Approximate values from a learned model for known or invented materials (not calculations)

K3La2SbS6 [C2/m, monoclinic] was studied in ML-r2SCAN, where its hole mass equals 3 m_e.
Rb2AlAcSe4 [P2/m, monoclinic] was studied in ML-r²SCAN+rVV10, where its hole mass equals 1.2 m_e.
Within ML-r2SCAN, Cd5SeS4 [R3m] is found to have a hole mass of 0.9 m_e.
C8H15N3S [P-1, triclinic] was studied in ML-r²SCAN+rVV10, where its hole mass equals 8 m_e.
Within ML-r²SCAN+rVV10, RbCsAuP2 [Cmcm, orthorhombic] is found to have a hole mass of 0.8 m_e.
Within ML-r2SCAN, Ba2LaAgF8 [I4/mmm, tetragonal] is found to have a hole mass of 18 m_e.
MgCdBe2Se4 [I-42m, tetragonal] was studied in ML-r²SCAN+rVV10, averaged at 300 K, where its mean hole mass equals 0.8 mₑ.
FrOsCl6 [C2/c, monoclinic] was studied in ML-r²SCAN+rVV10, where its hole mass equals 7 m_e.
Within ML-r2SCAN, TlNa(SO4)2 [C2/m, monoclinic] is found to have a hole mass of 3.2 m_e.
SrPbLaFeO6 [P1] was studied in ML-r²SCAN+U, where its hole mass equals 1.1 m_e.
Within ML-r²SCAN+U+rVV10, CsAl2Br8 [C2/m, monoclinic] is found to have a hole mass of 4 m_e.
Ce2BaVO6 [P2_1/c, monoclinic] was studied in ML-r²SCAN+U, where its hole mass equals 11 m_e.
LaCeHg2Sb2O2 [P4mm, tetragonal] was studied in ML-r2SCAN, where its hole mass equals 2.0 m_e.
Within ML-r2SCAN, SrSe2O5 [Pbca, orthorhombic] is found to have a hole mass of 4 m_e.
Within ML-r²SCAN+rVV10, C8H2CdCl2O4 [P2_1/c, monoclinic] is found to have a hole mass of 6 m_e.
Sr2TbMoO6 [C2/m, monoclinic] was studied in ML-r²SCAN+U, where its hole mass equals 6 m_e.